crystal  space group  theory  result
Li6TaO8  Fm-3m  ML-DFT (r2SCAN)  total DOS at the Fermi energy 0.28 per eV per atom
Cd2SiHg4TeS7  P21/c  ML-DFT (r2SCAN)  high-frequency polarizability α∞ 57 Å³ per formula unit